To the reader: each result here is what a machine-learned model estimates the named functional would give, not a calculation or measurement. Some random noise has been added.

When an oxygen interstitial neighboring a fluorine-on-arsenic substitution in zincblende AlAs is treated with ML-estimated HSE, the complex binding energy (positive means attraction) for neutral defects is about 3.9 eV.
Entry for Zr on B's site next to interstitial Ti in BN (F-43m): ML-estimated HSE binding energy (positive if they attract) (between neutral defects) = about 1.1 eV.
The ML-estimated HSE prediction for the complex binding energy (energy released on pairing) for neutral pair from neutral constituents of the Ruᵢ-Sb_O complex in theta-aluminium oxide is 4.6 eV.
Note on a complex of an As substitutional on O and a P substitutional on O in rock-salt MgO: binding energy (positive if they attract) (between neutral defects) with ML-estimated HSE is about 0.9 eV.
Within ML-estimated HSE, the binding energy (drop in energy from two distant neutral defects to one neutral pair) for an extra sodium atom on the monolayer paired with the arsenic-on-Se substitution at nearest-neighbour distance in monolayer WSe2 comes to 2.02 eV.
